Machine-learning estimates

Sr3Mo2N6 (strontium molybdenum nitride) (space group Imm2) by ML-r²SCAN => CBM effective mass 0.92 mₑ
Na4Y3LaS8 (sodium yttrium lanthanum sulfide) (space group R-3m) by ML-r²SCAN => CBM effective mass 0.61 mₑ
Li3InO3 (lithium indium oxide) (space group P21/c) by ML-r2SCAN+rVV10 => CBM effective mass 0.46 mₑ
Ca1 H1 Mn3 N15 Na1 Si5 (space group P-1) by ML-r2SCAN+U => CBM effective mass 2.76 mₑ
FeBi3Ni4O12 (iron bismuth nickel oxide) (space group P1) by ML-r2SCAN+U => CBM effective mass 1.89 mₑ
KYMo2O8 (space group Pbcn) by ML-r²SCAN => CBM effective mass 3.4 mₑ
Cs2 Cu1 K2 Rb1 Sb2 (space group R-3m) by ML-r2SCAN+rVV10 => CBM effective mass 0.247 mₑ
Li2CeCl6 (lithium cerium chloride) (space group P-31m) by ML-r2SCAN+rVV10 => CBM effective mass 48 mₑ
Ba1 Cu2 Ga2 O13 Si2 Sr3 (space group Pnma) by ML-r2SCAN+U => CBM effective mass 10.3 mₑ
Ag6 Ga2 Si2 Te11 Ti3 (space group Cm) by ML-r²SCAN => CBM effective mass 1.39 mₑ
ZnSnF6 (zinc tin fluoride) (space group P-31c) by ML-r2SCAN+rVV10, without spin-orbit coupling, over all directions => CBM effective mass 0.52 mₑ
RbBr (rubidium bromide) (space group Pm-3m) by ML-r2SCAN+rVV10 => CBM effective mass 0.33 mₑ
C18H13N5 (space group P-1) by ML-r2SCAN+rVV10 => CBM effective mass 6.5 mₑ
Ba2CaWO6 (barium calcium tungsten oxide) (space group C2/m) by ML-r²SCAN => CBM effective mass 0.89 mₑ
KBiFe2Cl8 (potassium bismuth iron chloride) (space group P-3) by ML-r2SCAN+U+rVV10 => CBM effective mass 7.6 mₑ
Cs3Cd2Cl7 (space group I4/mmm) by ML-r2SCAN+rVV10 => CBM effective mass 0.47 mₑ